Approximate values from a learned model for real and hypothetical materials (not calculations).

Compound & Symmetry & Theory & Bare plasma frequency ω$_{pl}$ [eV] \\
\hline
PdBi4 & Im-3m & ML-r²SCAN+rVV10 & 6.0 \\
hexagonal Sc$_3$Co$_2$ZnIn$_3$ & #174 & ML-DFT-r2SCAN & 2.6 \\
YPt2GaGe & C2221 & ML-DFT-r2SCAN & 4.4 \\
tetragonal La$_2$BiO$_2$ & #139 & ML-r²SCAN+U & 4.1 \\
tetragonal HfFe$_{28}$Cu$_7$Ge$_{23}$ & #140 & ML-DFT-r2SCAN & 1.9 \\
orthorhombic ScBe$_2$NiZn$_2$Y$_3$ & #38 & ML-DFT-r2SCAN & 3.3 \\
trigonal RhPd$_7$Pt$_4$ & #164 & ML-DFT-r2SCAN & 6.4 \\
orthorhombic BiCuSe & #31 & ML-DFT-r2SCAN & 3.4 \\